Approximate values from a learned model for real and hypothetical materials:

Within ML-PBEsol + spin-orbit coupling, Na3C6S (space group Pmmn) is found to have a resistivity ρ at 300 K of 10.0 micro-ohm cm.